Estimates, from a fitted model

entry: U2Ga | ML-estimated enthalpy of formation ΔH_f | -0.25 eV/atom